compound, functional, remark, hole barrier from the film into the substrate [eV]
InGaAs2(100) (P-4m2) [zincblende (110)] on Cu2ZnSnS4(100) (I-4), ML-r2SCAN+rVV10 with HSE06 band edges, -, 0.44
P-3m1 Rb2PtC2(10-10) on P63/mmc MoSe2(0001), ML-r2SCAN+rVV10 with HSE06 band edges, -, 1.20
"AlP(110) (F-43m) on CuGaS2(110) (I-42d), coincidence cell 2", ML-r2SCAN+rVV10 with HSE06 band edges, -, -0.26
6H SiC(0001)B on In2Se3(10-10) (P6_1), ML-r2SCAN+rVV10 with HSE06 band edges, -, -0.19
Pnma SrCaSn(100) on Pn-3m Cu2O(111), ML-r2SCAN+rVV10 with HSE06 band edges, -, 1.28
"Pna21 ZnCl2(110) on R-3m Al4C3(0001), fit 2", ML-r2SCAN+rVV10 with HSE06 band edges, -, -3.10
Immm Rb2PtS2(001) on I-42m Zr3GeO8(001), ML-r2SCAN+rVV10 with HSE06 band edges, -, 4.79
InP(110) (F-43m) on HgCdTe2(100) (P-4m2) [zincblende (110)], ML-r2SCAN+rVV10 with HSE06 band edges, -, -0.33
Pb2ZrTiO6(110) (I4mm) [perovskite (100)] on Rb2S(110) (Fm-3m), ML-r2SCAN+rVV10 with HSE06 band edges, -, -0.89
P4/nmm BiOBr(001) on R-3m NaErS2(10-14), ML-r2SCAN+rVV10 with HSE06 band edges, 4f levels left out, -2.15
InSe(0001) (R3m) on RbLaSe2(11-20) (R-3m), ML-r2SCAN+rVV10 with HSE06 band edges, -, -0.44
RbTmS2(10-14) (R-3m) on Bi2TeO6(110) (Cmce), ML-r2SCAN+rVV10 with HSE06 band edges, 4f levels left out, 1.60
InGaN2(100) (Pmc2_1) [wurtzite (11-20)] on SrZn2As2(0001) (P-3m1), ML-r2SCAN+rVV10 with HSE06 band edges, -, -1.07
LaOBr(001) (P4/nmm) on LiAlGe(110) (F-43m), ML-r2SCAN+rVV10 with HSE06 band edges, -, -4.06
CaBr2(110) (Pnnm) on Ba3In2O6(001) (I4/mmm), ML-r2SCAN+rVV10 with HSE06 band edges, -, -1.45
"TeO3(01-12) (R-3c) on Zn2PN3(100) (Cmc2_1), coincidence cell 2", ML-r2SCAN+rVV10 with HSE06 band edges, -, -2.07
"MgBr2(0001) (P-3m1) on Cu3NbSe4(110) (P-43m), coincidence cell 2", ML-r2SCAN+rVV10 with HSE06 band edges, -, -3.29
AgScO2(01-12) (R-3m) on CaO(100) (Fm-3m), ML-r2SCAN+rVV10 with HSE06 band edges, -, 0.31
LaOS(110) (Cmce) on RbLaSe2(10-11) (R-3m), ML-r2SCAN+rVV10 with HSE06 band edges, -, 0.96
R-3m Ge4As2Te7(0001) on I41/amd YVO4(110), ML-r2SCAN+rVV10 with HSE06 band edges, -, 4.02
GeTe(110) (Fm-3m) on BiVO4(010) (C2/c), ML-r2SCAN+rVV10 with HSE06 band edges, -, 3.08
CaF2(111) (Fm-3m) on RbSmO2(10-14) (R-3m), ML-r2SCAN+rVV10 with HSE06 band edges, 4f levels left out, -3.86
In2Ge2O7(010) (C2/m) on Zr3GeO8(001) (I-42m), ML-r2SCAN+rVV10 with HSE06 band edges, -, 0.00
Bi2Te2S(0001) (R-3m) on YCuO2(11-20) (P6_3/mmc), ML-r2SCAN+rVV10 with HSE06 band edges, -, -0.07
ZrO2(100) (P4_2/nmc) on NbRuSb(100) (F-43m), ML-r2SCAN+rVV10 with HSE06 band edges, -, -3.54
KMgF3(110) (Pm-3m) on La2O3(110) (Ia-3), ML-r2SCAN+rVV10 with HSE06 band edges, -, -4.15
PtS(001) (P4_2/mmc) on HfGeO4(001) (I4_1/a), ML-r2SCAN+rVV10 with HSE06 band edges, -, 3.00
"TlCl(110) (Pm-3m) on CaTiO3(001) (Pnma), coincidence cell 2", ML-r2SCAN+rVV10 with HSE06 band edges, -, 0.93
CaF2(110) (Fm-3m) on TbN(100) (Fm-3m), ML-r2SCAN+rVV10 with HSE06 band edges, 4f levels left out, -5.80
CsCuO(110) (Cmcm) on SrSnO3(010) (Pnma), ML-r2SCAN+rVV10 with HSE06 band edges, -, 2.08
Fdd2 PdF4(110) on Pnma Ca2Si(100), ML-r2SCAN+rVV10 with HSE06 band edges, -, -1.89
Mg2PN3(100) (Cmc2_1) on Sr2ZnN2(001) (I4/mmm), ML-r2SCAN+rVV10 with HSE06 band edges, -, -0.56